At the ML-r²SCAN level, a-Ge–Te–Se–S (26 at.% Ge, 20 at.% Te, 32 at.% Se and 22 at.% S) (remark: a learned potential made the glass) shows a static dielectric constant of 10.
According to ML-r²SCAN, a-ZrSrTiSiOx (Zr:Sr:Ti:Si = 28:27:23:22) (remark: a learned potential made the glass) has a static dielectric constant of 15.
At the ML-r²SCAN level, a-AlTaOx (Al:Ta = 71:29) (remark: a learned potential made the glass) shows a static dielectric constant of 11.
According to ML-r²SCAN, a-InMgZnOx (In:Mg:Zn = 43:36:21) (remark: a learned potential made the glass) has a static dielectric constant of 13.